- tetragonal BaC2 (barium dicarbide) (space group P4_2/mnm, tetragonal), Ge_i: an ML model of the study of a defect (r2SCAN, against HSE06's band edges) (remark: further charges may be stable) defect formation energy E_f (EF at midgap, most favorable chemical potentials) 1.94 eV
- orthorhombic PbBi2S4(001)/cubic BP(110): ML-r2SCAN+rVV10 (remark: this method failed a lab check) ideal work of separation (W_sep) 0.98 J/m2
- orthorhombic CaLaPt2O6 (space group Pmn2_1, orthorhombic), (1 0 0) surface plane: ML-r²SCAN workfunction 4.72 eV
- TlBaMnCl5 (space group P63mc): ML-r2SCAN+U+rVV10 mh* 4.8 m0
- junction between In0.3125Al0.6875As0.6875Sb0.3125 and InAlAs (In content 56.25%), strained to InP (110): ML-HSE06 + spin-orbit coupling (remark: this method failed a lab check) valence band offset (In0.3125Al0.6875As0.6875Sb0.3125 relative to In0.5625Al0.4375As) 0.30 eV
- tetragonal Ag2BeGeSe4 (space group I-4, tetragonal), Sb_Ge: ML-r2SCAN with HSE06 band edges (remark: further charges may be stable) ε(0/1+) − Ev 1.01 eV
- amorphous Ni58Co23Zr19: ML-r²SCAN (remark: a learned potential made the glass) material density 8.46 g/cm^3
- Ni/Si(100), with Ga segregated at the interface: ML-r2SCAN with HSE06 band edges (remark: this method failed a lab check) φBn 0.58 eV
- P42/mnm SnO2(100) on P-3m1 Sm2O2S(01-11): ML-r2SCAN+rVV10 with HSE06 band edges (remark: 4f levels left out) valence band offset (SnO2 relative to Sm2O2S) -2.01 eV
- hexagonal Y2AgPO2 (space group P6_3/mmc, hexagonal): ML-HSE06 estimated electronic band gap 0.76 eV
- monoclinic Ti5Hf7 (space group C2/m, monoclinic), (1 1 -1) surface plane: ML-r²SCAN workfunction 3.57 eV
- orthorhombic ZnPt3O6 (space group Cmmm, orthorhombic), (1 1 0) surface plane, from the bulk band edges: ML-HSE06 ionization energy 5.58 eV
- tetragonal NaLi3GeO4 (space group I4/m, tetragonal): ML-r2SCAN+U mh* 6.3 m0
- monoclinic Na4Ca4Mg4AlB3S16 (space group Cc, monoclinic), Pb_Ca: ML-HSE06 (remark: further charges may be stable) acceptor ionization energy (1-/0) 3.52 eV
- a-C:H (69 at.% C and 31 at.% H, density 1.526 g/cm³): ML-r2SCAN+rVV10 (remark: a learned potential made the glass) E 74 GPa
- orthorhombic La2NiAsPdSe (space group Fmm2, orthorhombic): ML-r²SCAN ΔEf -1.36 eV atom⁻¹
- monoclinic Ca2GaNbO6 (space group C2/m, monoclinic): ML-r²SCAN optical dielectric constant 4.45
- RhSi/GaN(000-1): ML-r2SCAN with HSE06 band edges (remark: this method failed a lab check) φBn 0.52 eV
- orthorhombic Mn2Pt3Al (space group Cmmm, orthorhombic), single Al ↔ Pt site swap, charge: 0: ML-r²SCAN ΔE for site exchange of a nearby atom pair 1.53 eV
- ZrOs on CdTe(110): ML-r2SCAN with HSE06 band edges (remark: this method failed a lab check) φBn -0.04 eV
- largely disordered Ca3Mo/amorphous SiO2 gate stack: ML-r²SCAN (remark: a learned potential made the glass) work of adhesion Wad for rigid separation 3.52 J/m2
- tetragonal Y2CuAl (space group P4/mmm, tetragonal): ML-r²SCAN shear modulus G 38.5 GPa
- rhombohedral Ga21Sn3S16 (space group R32, rhombohedral): ML-HSE06 estimated electronic band gap 0.06 eV
- Zr3Cu4Si2 on diamond(001): ML-r²SCAN energy per unit interface area 3.35 J/m2
- cubic La2O3(110)/monoclinic Te2O5(001): ML-r2SCAN+rVV10 (remark: this method failed a lab check) ideal work of separation (W_sep) 1.14 J/m2
- triclinic In3AsS6 (space group P1, triclinic): ML-r2SCAN+rVV10 electron effective mass m* 0.41 m0
- trigonal HfTi2Sn3B2O9N2 (space group P312, trigonal): ML-r²SCAN incompressibility 40.6 GPa
- monoclinic Bi6GeTe3Se2 (space group C2/m, monoclinic): ML-r2SCAN+rVV10 incompressibility 39.0 GPa
- Fm-3m ZrB12(111) on Fm-3m Pt(111): ML-r2SCAN+rVV10 (remark: this method failed a lab check) ideal work of separation (W_sep) 5.25 J/m2
- trigonal Ra3PtMo2O9 (space group P-3m1, trigonal): ML-HSE06 estimated electronic band gap 0.79 eV
- Fm-3m YH2(111) on Pm-3m KTaO3(100): ML-r2SCAN+rVV10 (remark: this method failed a lab check) ideal work of separation (W_sep) 0.63 J/m2
- junction between CdMgSe (Cd content 43.75%) and In0.1875Al0.8125As0.5Sb0.5, strained to CdSe (110): ML-HSE06 + spin-orbit coupling (remark: this method failed a lab check) conduction band offset (In0.1875Al0.8125As0.5Sb0.5 relative to Cd0.4375Mg0.5625Se) 0.59 eV